Machine-learning estimates, not calculations

compound & symmetry & system & functional & remark & result \\
\hline
HfZrO4 & Pc & substitutional copper on the hafnium sublattice paired with a Si_Hf substitution, an ordered alloy & ML-HSE06 & - & energy lowering upon pairing, Cu_Hf(-2) + Si_Hf(0) → Cu_Hf–Si_Hf(-2) 0.78 eV \\
4H-SiC & - & Na_i-Si_i complex & estimated HSE06 & shallow levels aren't counted & ε(+3/+2) − E_V 1.36 eV \\
AlN & - & interstitially diffusing Ti [+3], wurtzite & surrogate r2SCAN & - & rate-limiting migration barrier 2.08 eV \\
α-quartz SiO2 & P3221 & nearest-neighbor pair of substitutional yttrium on the silicon sublattice and tin on the silicon site & estimated HSE06 & - & binding energy evaluated at the valence band's top 0.33 eV \\